Approximate values from a learned model for materials that may not exist (not simulated directly)

- KAgGeS3 (Pc): ML-GW (G0W0 from HSE06) estimated band gap 3.5 eV